However they are worded, all statements below give machine-learned estimates of the named method's results, not calculations or measurements. Some random noise has been added.

In this work, the work of separation (relaxed, with the impurity staying on whichever surface gives the lower energy) for LiTaO3(11-20) coated with Ni(111), with H at 0.60 monolayer coverage at the boundary (remark: not checked against measurements) at the ML-r2SCAN level is about 0.41 J m-2.
The best-site segregation energy that ML-r2SCAN assigns to the Al0.6Nd0.4O1.5/Si(100) interface with the In_Si substitutional defect (remark: an idealized interface; a learned potential made the glass) is -0.03 eV.
Density functional theory with ML-HSE06 puts the interstitial-to-cluster binding energy for interstitial Pd trapped by a monovacancy with four P substituted in its first shell in Ge (remark: all defects neutral) at 3.3 eV.
For Ru(0001) on MoO2(-101) with C at a dose of 9.9e14 cm^-2 between them (remark: this method has passed no lab check, and failed one on pairs that react), the ML-r²SCAN+rVV10 relaxed work of separation (cost per unit area of detaching the film, with the impurity on the more favourable face) is about 2.7 J m-2.
